This document contains no calculations or measurements, only machine-learned estimates of what each named method would give. Some random noise has been added.

If ML-r²SCAN+rVV10 is used for a film of Sb(0001) on TaN-ended ε-TaN-structured TaN(11-21) with 1.67 ML of zirconium at the interface (remark: this method has passed no lab check, and failed one on pairs that react), the resulting relaxed film-substrate work of separation is 3.1 J m⁻².
Using ML-r²SCAN+rVV10, we find that the film-substrate work of separation (including relaxation, with the impurity remaining on the surface where it is more stable) for Ti-ended PbTiO3(100) coated with Au(111), with nitrogen at an areal density of 6.1 nm^-2 at the boundary (remark: this method failed a lab check: a work of adhesion's change between two substrates) is 0.4 J m⁻².
System: a layer of TiN(001) on a substrate of BaO-ended BaTiO3(001) with 0.44 ML of hydrogen sandwiched between them (remark: this method failed a lab check: a work of adhesion's change between two substrates); functional: ML-r²SCAN+rVV10; film-substrate work of separation (including relaxation, with the impurity remaining on the surface where it is more stable): about 0.31 J m⁻².
Property: relaxed interfacial work of separation; system: the Pb(001)/TaN-ended ε-TaN-structured TaN(11-21) stack with 13.3 atoms of chlorine per square nanometre between the layers (remark: not checked against measurements); ML-r²SCAN value: 1.36 J m⁻².
Next is the TiN(001)/CoSi(110) interface with an amount of nitrogen equivalent to 0.29 ML (remark: this method has passed no lab check, and failed one on pairs that react), where ML-r²SCAN+rVV10 puts the work of separation (relaxed separated slabs minus the joined interface, per unit area, with the impurity on its preferred side) at about 1.7 J m⁻².
The ML-r²SCAN+rVV10 value of the relaxed separation energy per unit area for K(110) on C-ended W2C(110) with 9.2e14 atoms/cm² of fluorine between them (remark: this method has passed no lab check, and failed one on pairs that react) is 0.45 J m⁻².
Result for an overlayer of Ag(111) on PdCoO2(01-12) with a sheet density of 3.5e14 hydrogen atoms per cm² at the buried interface (remark: not checked against measurements), ML-r²SCAN level, relaxed work of separation (cost per unit area of detaching the film, with the impurity on the more favourable face): 1.19 J m⁻².
If you need the relaxed work of separation (impurity left on the energetically preferred surface) for Cu(111) in contact with V2O5(001) across an interface containing carbon at 9.8 atoms per nm² (remark: this method failed a lab check: a work of adhesion's change between two substrates), ML-r²SCAN+rVV10 gives 0.69 J m⁻².
For reference, the ML-r²SCAN interfacial work of separation for the interface between Ag(001) and HfSi(111) containing 2.1 atoms/nm² of sulfur (remark: not checked against measurements) is about 1.3 J m⁻².
For the film-substrate work of separation (including relaxation, with the impurity remaining on the surface where it is more stable) of an overlayer of Sb(0001) on B-ended ScB2(11-21) with chlorine at an areal density of 13.4 nm^-2 at the buried interface (remark: this method has passed no lab check, and failed one on pairs that react), ML-r²SCAN+rVV10 yields about 0.8 J m⁻².
Modelling a layer of Ru(0001) on a substrate of rutile-structured TiO2(110) with 0.83 ML of carbon sandwiched between them (remark: this method failed a lab check: a work of adhesion's change between two substrates) with ML-r²SCAN+rVV10, one finds that the relaxed work of separation (impurity left on the energetically preferred surface) is about 1.5 J m⁻².
